ML-r2SCAN meta-GGA gives monoclinic Ga<sub>3</sub>ScCaO<sub>7</sub> (P2<sub>1</sub>) an effective mass of electrons of 0.42 m_0.

ML-r2SCAN+U+rVV10 predicts that rhombohedral VAgTl<sub>2</sub>Br<sub>6</sub> (R-3) has an effective mass of electrons of 3.8 m_0.

ML-r2SCAN meta-GGA gives SmNbO4 (C2/c) an effective mass of electrons of 1.67 m_0.

ML-r2SCAN+U predicts that MgTi3V9O16 (R-3m) has an effective mass of electrons of 6.6 m_0.

ML-r2SCAN+rVV10 gives hexagonal MgCsI<sub>3</sub> (P6<sub>3</sub>/mmc) an effective mass of electrons of 0.52 m_0.

ML-r2SCAN meta-GGA predicts that Ca4P6N12Se (I-43m) has an effective mass of electrons of 0.53 m_0.

ML-r2SCAN+rVV10 gives monoclinic YO<sub>2</sub>H<sub>2</sub>Br (P2<sub>1</sub>/m) an effective mass of electrons of 1.12 m_0.

ML-r2SCAN meta-GGA gives rhombohedral Ga<sub>2</sub>GeTe<sub>3</sub> (R3m) an effective mass of electrons of 0.31 m_0.

ML-r2SCAN+U gives tetragonal TaHfCrO<sub>6</sub> (P4<sub>2</sub>nm) an effective mass of electrons of 1.52 m_0.

ML-r2SCAN meta-GGA gives monoclinic CuLiRbFrF<sub>6</sub> (C2/m) an effective mass of electrons of 17.3 m_0.

ML-r2SCAN+rVV10 gives orthorhombic CaSrAs<sub>8</sub>Se<sub>4</sub> (Fdd2) an effective mass of electrons of 0.48 m_0.

ML-r2SCAN meta-GGA gives DyOF (R-3m) an effective mass of electrons of 1.57 m_0.

ML-r2SCAN meta-GGA predicts that monoclinic Au<sub>15</sub>Ga<sub>8</sub>TiCs<sub>14</sub> (P2<sub>1</sub>) has an effective mass of electrons of 1.48 m_0.

ML-r2SCAN meta-GGA predicts that cubic Ag<sub>3</sub>AuSO<sub>4</sub>Te (P2<sub>1</sub>3) has an effective mass of electrons of 0.78 m_0.

ML-r2SCAN+rVV10 gives monoclinic AlNa<sub>3</sub>Se<sub>3</sub> (P2<sub>1</sub>/c) an effective mass of electrons of 0.262 m_0.

ML-r2SCAN meta-GGA predicts that Li2Fe2Os2O9 (P-3c1) has an effective mass of electrons of 3.1 m_0.

ML-r2SCAN+rVV10 gives monoclinic C<sub>24</sub>H<sub>32</sub>N<sub>4</sub>O<sub>6</sub> (P2/m) an effective mass of electrons of 6.0 m_0.

ML-r2SCAN meta-GGA gives monoclinic Ag<sub>12</sub>K<sub>4</sub>Cs<sub>2</sub>S<sub>9</sub> (C2/m) an effective mass of electrons of 0.30 m_0.

ML-r2SCAN+U gives orthorhombic CoNiRbF<sub>6</sub> (Imma) an effective mass of electrons of 8.9 m_0.

ML-r2SCAN+rVV10 predicts that rhombohedral CsLa<sub>2</sub>AtPb<sub>2</sub>Br<sub>10</sub> (R-3m) has an effective mass of electrons of 3.6 m_0.

ML-r2SCAN+U gives orthorhombic Cr<sub>4</sub>Sb<sub>3</sub>AsO<sub>8</sub>F<sub>8</sub> (Pnma) an effective mass of electrons of 2.13 m_0.

ML-r2SCAN+rVV10 predicts that K6RaH8 (Fm-3m) has an effective mass of electrons of 0.63 m_0.

ML-r2SCAN+rVV10 predicts that triclinic Sb<sub>22</sub>H<sub>42</sub> (P-1) has an effective mass of electrons of 0.65 m_0.

ML-r2SCAN+rVV10 gives trigonal Cs<sub>3</sub>P<sub>2</sub>Br<sub>9</sub> (P-3m1) an effective mass of electrons of 0.40 m_0.